* Cs3AcSc2Se6 (R3m): ML-r2SCAN+rVV10 crystal binding energy relative to isolated atoms 4.50 eV/atom
* Zn<sub>2</sub>MgC<sub>6</sub>O<sub>6</sub>N<sub>6</sub> (R-3): ML-DFT (r2SCAN) F<sub>vib</sub>(1000 K) -86 meV/atom
* Y<sub>2</sub>Pt<sub>2</sub>In (Cmmm): ML-DFT (r2SCAN) elastic stiffness C44 39.3 GPa
* As2Te2O9 (Cc), O vacancy, in the growth that favours it most: ML-r2SCAN with HSE06 band edges (remark: further charges may be stable) defect formation energy at the valence band maximum (q = +2) -3.00 eV